Rough figures, taken from calculations and perturbed at random.

Approximate HSE06 puts the association energy (neutral pair from neutral constituents, positive = bound) for the (N_C + C_i) complex in diamond (C) at 5.7 eV.
The approximate HSE06 association energy (neutral pair from neutral constituents, positive = bound) for C on As's site next to a vacancy of As in cubic BAs (F-43m) (remark: C_As–v_As(0) can rearrange into a lower defect; v_As(0) can rearrange into a lower defect) is 1.67 eV.
Q: What is the approximate HSE06 association energy (neutral pair from neutral constituents, positive = bound) for Al on Si's site next to interstitial H in beta-Si3N4 (P63/m)? A: about 4.38 eV.
Checked the approximate HSE06 association energy (neutral pair from neutral constituents, positive = bound) for the (Ga_Si + C_i) complex in 4H-SiC (P6_3mc, No. 186) and got 2.49 eV.
The predicted association energy (neutral pair from neutral constituents, positive = bound) for the (Ag_Zn + Cl_O) complex in wurtzite ZnO (P6_3mc, No. 186), using approximate HSE06, is 2.1 eV.
Method: approximate HSE06; property: association energy (neutral pair from neutral constituents, positive = bound); structure: the (Hf_Zr + La_Zr) complex in monoclinic ZrO2; value: 0.20 eV.
Within approximate HSE06, the association energy (neutral pair from neutral constituents, positive = bound) for a vacancy of Zn next to interstitial H in zinc-blende ZnS (F-43m) comes to about 3.4 eV.
Next is the (F_i + H_i) complex in bixbyite In2O3 (Ia-3, No. 206) (remark: F_i can rearrange into a lower defect), where approximate HSE06 puts the association energy (neutral pair from neutral constituents, positive = bound) at about 1.99 eV.
